Learned estimates of DFT results.

ML PtTe$_{2}$ contacted by Mg (10$\bar{1}$0)
functional: ML-r²SCAN+rVV10 with HSE06 band edges
remark: this method failed a lab check
φ$_{Bn}$: 0.81 eV

As1 Cs1 Se3 (No. 4), (10$\bar{1}$) surface
functional: ML-r²SCAN+rVV10
IP: 4.77 eV

AgCd2AlTe4 (I-42m), neutral Al vacancy, Al-rich
functional: ML-r2SCAN
E$_{f}$: 3.47 eV

amorphous Si22Ge20Se41S17
functional: an ML model of a learned potential
mass density (ρ): 3.29 g/cc

F1 Mg1 O3 Sb1 (No. 14), (121) surface, from the bulk band edges
functional: ML-HSE06
IP: 9.30 eV

Ge4 Mo1 (No. 229), interstitial Ge diffusion, path: the easiest
functional: ML-r²SCAN on a learned potential's paths
migration barrier: 0.31 eV

Cs2Sc4O7 (R-3m)
functional: ML-r²SCAN+rVV10
G-modulus: 53 GPa

Pt$_{6}$Si$_{5}$ (001) on a SnF$_{4}$ (001) substrate
functional: ML-r²SCAN+rVV10 with HSE06 band edges
remark: this method failed a lab check
φ$_{Bn}$: 0.17 eV

Y2VO4(AsO4) (I-4m2)
functional: ML-r2SCAN
low-frequency dielectric constant: 10.2

PdAs$_{2}$/Ge (110) interface
functional: ML-r²SCAN with HSE06 band edges
remark: this method failed a lab check
φ$_{Bn}$: 0.62 eV

Au1 F40 Ga7 Sn8 (No. 4)
functional: ML-HSE06
predicted band gap: 3.41 eV

Se4 Sn1 Tl4 (No. 14)
functional: ML-r²SCAN+rVV10
m$_{e}$*: 0.55 m₀

PbHfO$_{3}$/KTa$_{0.5}$Nb$_{0.5}$O$_{3}$ heterojunction on a (001) SrTiO$_{3}$ substrate
functional: an ML model of a dielectric-dependent hybrid + SOC
remark: this method failed a lab check
conduction band offset (KTa$_{0.5}$Nb$_{0.5}$O$_{3}$ relative to PbHfO$_{3}$): -0.69 eV

stack with a mixed oxide of cesium (75%) and aluminum (25%) between amorphous SiO$_{2}$ and amorphous HfO$_{2}$
functional: ML-r2SCAN
remark: a learned potential made the glass; this method failed a lab check; the HfO2 is largely crystalline
threshold voltage shift ΔV$_{th}$: -1.750 V

NbAs (001) on a SrCN$_{2}$ (11$\bar{2}$0) substrate, coincidence cell 3
functional: ML-r²SCAN+rVV10 with HSE06 band edges
remark: this method failed a lab check
φ$_{Bn}$: 1.18 eV

tetragonal MoO$_{2}$ (100)/RbSmS$_{2}$ (0001) stack
functional: ML-r²SCAN+rVV10
remark: this method failed a lab check
work of separation: 0.47 J m-2

Ga3 La1 Zn4 (No. 123), (112) surface
functional: ML-r2SCAN
surface energy γ: 1.00 J m-2

As2 Bi1 Sn1 (No. 166)
functional: ML-r²SCAN+rVV10
predicted band gap: 0.00 eV

Cu2 O8 Si3 (No. 212)
functional: ML-r²SCANh
low-frequency dielectric constant: 7.8

Ta$_{3}$Al$_{2}$C (100)/AlAs (110) stack
functional: ML-r²SCAN+rVV10
remark: this method failed a lab check
work of separation: 2.07 J m-2

K3 O2 Pt1 (No. 58)
functional: ML-r2SCAN
predicted band gap: 0.47 eV

O15 Sr5 Ta4 (No. 164)
functional: ML-r2SCAN
high-frequency relative permittivity: 4.24

Au7 Mg3 P4 (No. 12)
functional: ML-r2SCAN
ħω_p: 3.24 eV

glassy Zr-Ni (50 at.% Ni, balance Zr)
functional: ML-r2SCAN
remark: a learned potential made the glass
formation energy per atom: -0.31 eV atom⁻¹